README: all listed values are machine-learned estimates of what the stated method would give and should not be cited as calculations or measurements. Some random noise has been added.

In the ML-r2SCAN description of the Ni2B (relaxed from COD 1511265)/Si(001) heterointerface hosting Al at an interstitial site (remark: an idealized interface), the segregation energy per dopant atom is about -2.2 eV.
Question: For a single Sc atom replacing B adjacent to Ni at a site normally held by B in zinc-blende BAs, what is the neutral-state binding energy in ML-HSE06? Answer: 0.89 eV.
Estimated energy of segregation (dopant at the optimal interface site minus dopant in the semiconductor) for an interface between Mo3Si and Ge(001) containing In substituting for Ge (remark: an idealized interface) (ML-r2SCAN): about -0.86 eV.
For the Au_i defect at the junction of HfIr3 and SiGe(110) (remark: an idealized interface), ML-r2SCAN gives the bulk-to-interface transfer energy (dopant energy at the best interface site minus that in the semiconductor) as -2.17 eV.
The total binding energy (neutral cluster relative to all its separate neutral parts, positive if bound) that ML-HSE06 assigns to a dopant-vacancy complex of composition C3V in silicon is 1.2 eV.
Applied to the defect in silicon made by adding Ta at an interstitial site to a vacancy whose nearest neighbours include four C (remark: all defects neutral), ML-HSE06 gives the interstitial-to-cluster binding energy as 4.59 eV.
The predicted pair binding energy for O at an interstitial site immediately neighbouring Si substituting for As in zinc-blende GaAs (remark: all defects neutral), using ML-HSE06, is 1.2 eV.
For Zn at a site normally held by Si at the interface that Si(001) forms with YZn (relaxed from COD 1541248) (remark: an idealized interface), the energy of segregation (dopant at the optimal interface site minus dopant in the semiconductor) at the ML-r2SCAN level of theory is about -2.09 eV.
We consider the nearest-neighbour configuration of Ba occupying one Sn site and Cl occupying one O site in SnO (P4/nmm), for which the ML-HSE06 neutral complex binding energy is about 1.1 eV.
For In substituting for Ge at the interface between EuSi2 and Ge(110) (remark: an idealized interface), the dopant segregation energy (best interface site relative to the semiconductor interior, negative if the interface is preferred) at the ML-r2SCAN level of theory is about -1.24 eV.
